At the ML-r2SCAN shifted to the HSE06 gap level, CdVAsO6 (P-31c) shows a n(E ⊥ c) at 589 nm of 2.56. According to ML-r2SCAN+rVV10 shifted to the HSE06 gap, Ag<sub>2</sub>BeSnSe<sub>4</sub> (I-4) has a n(E ⊥ c) at 589 nm of 3.23. According to ML-r2SCAN+U shifted to the HSE06 gap, CaMn(SO<sub>4</sub>)<sub>2</sub> (R-3) has a n(E ⊥ c) at 589 nm of 1.71. According to ML-r2SCAN+rVV10 shifted to the HSE06 gap, Li2CuSnBr6 (R3) has a n(E ⊥ c) at 589 nm of 2.08. According to ML-r2SCAN+U shifted to the HSE06 gap, MnScSnF6 (P312) has a n(E ⊥ c) at 589 nm of 1.70. At the ML-r2SCAN+rVV10 shifted to the HSE06 gap level, CsCuF<sub>2</sub> (R-3m) shows a n(E ⊥ c) at 589 nm of 1.54. According to ML-r2SCAN shifted to the HSE06 gap with spin–orbit coupling, AgAu<sub>3</sub>S<sub>2</sub> (R-3m) has a n(E ⊥ c) at 589 nm of 3.26. According to ML-r2SCAN+U shifted to the HSE06 gap, BaCr(NO<sub>4</sub>)<sub>2</sub> (P-3) has a n(E ⊥ c) at 589 nm of 2.08. According to ML-r2SCAN+U shifted to the HSE06 gap, Na<sub>3</sub>Co(NO<sub>2</sub>)<sub>6</sub> (R-3) has a n(E ⊥ c) at 589 nm of 1.83. According to ML-r2SCAN shifted to the HSE06 gap, AcRhH<sub>6</sub> (R-3m) has a n(E ⊥ c) at 589 nm of 2.50. According to ML-r2SCAN+rVV10 shifted to the HSE06 gap, Tl<sub>3</sub>Bi<sub>2</sub>Cl<sub>9</sub> (P321) has a n(E ⊥ c) at 589 nm of 2.16. At the ML-r2SCAN shifted to the HSE06 gap with spin–orbit coupling level, W<sub>8</sub>H<sub>24</sub>As<sub>6</sub>BiN<sub>2</sub>RbAl<sub>12</sub> (R-3) shows a n(E ⊥ c) at 589 nm of 3.27. According to ML-r2SCAN+U shifted to the HSE06 gap, RbFeW<sub>2</sub>O<sub>8</sub> (P-3m1) has a n(E ⊥ c) at 589 nm of 1.87. According to ML-r2SCAN+rVV10 shifted to the HSE06 gap, LiLaS<sub>2</sub> (P4/mnc) has a n(E ⊥ c) at 589 nm of 2.59. According to ML-r2SCAN+rVV10 shifted to the HSE06 gap, La3AgGeSe7 (P63) has a n(E ⊥ c) at 589 nm of 3.07. According to ML-r2SCAN+U shifted to the HSE06 gap, BaSnNpO<sub>6</sub> (P312) has a n(E ⊥ c) at 589 nm of 1.99. At the ML-r2SCAN shifted to the HSE06 gap with spin–orbit coupling level, Ba2CaBi2 (P-3m1) shows a n(E ⊥ c) at 589 nm of 3.53. According to ML-r2SCAN shifted to the HSE06 gap, LiCd2AlS4 (R3) has a n(E ⊥ c) at 589 nm of 2.24. According to ML-r2SCAN shifted to the HSE06 gap, Ca<sub>2</sub>MgGe<sub>2</sub>O<sub>7</sub> (P-42<sub>1</sub>m) has a n(E ⊥ c) at 589 nm of 1.72. According to ML-r2SCAN+rVV10 shifted to the HSE06 gap, MgIn<sub>2</sub>SeS<sub>3</sub> (P-42m) has a n(E ⊥ c) at 589 nm of 2.45. According to ML-r2SCAN+U shifted to the HSE06 gap, Ba3Pt2TiO9 (P63/mmc) has a n(E ⊥ c) at 589 nm of 2.35. According to ML-r2SCAN+rVV10 shifted to the HSE06 gap, CsAgSn2Br6 (R3) has a n(E ⊥ c) at 589 nm of 2.37. At the ML-r2SCAN+rVV10 shifted to the HSE06 gap level, MgCdPo2 (R3m) shows a n(E ⊥ c) at 589 nm of 3.05. According to ML-r2SCAN+U shifted to the HSE06 gap, NaLaMo<sub>2</sub>O<sub>8</sub> (I-4) has a n(E ⊥ c) at 589 nm of 2.11. According to ML-r2SCAN+rVV10 shifted to the HSE06 gap, HgAuMnBr (P3m1) has a n(E ⊥ c) at 589 nm of 3.41. According to ML-r2SCAN shifted to the HSE06 gap, KAgSeF<sub>6</sub> (P312) has a n(E ⊥ c) at 589 nm of 1.59. According to ML-r2SCAN shifted to the HSE06 gap, Ag<sub>2</sub>LiCrH<sub>6</sub> (P-3m1) has a n(E ⊥ c) at 589 nm of 2.30. At the ML-r2SCAN shifted to the HSE06 gap level, TmLiOS (R-3m) shows a n(E ⊥ c) at 589 nm of 2.15. According to ML-r2SCAN shifted to the HSE06 gap, K<sub>2</sub>TlCr<sub>3</sub>F<sub>12</sub> (R-3m) has a n(E ⊥ c) at 589 nm of 1.55. According to ML-r2SCAN shifted to the HSE06 gap, BeZrN2 (I-42d) has a n(E ⊥ c) at 589 nm of 2.58. According to ML-r2SCAN+rVV10 shifted to the HSE06 gap, K3TlI4 (I4/mmm) has a n(E ⊥ c) at 589 nm of 1.99. According to ML-r2SCAN+U shifted to the HSE06 gap, Rb<sub>2</sub>MgCrF<sub>6</sub> (I4/mmm) has a n(E ⊥ c) at 589 nm of 1.48.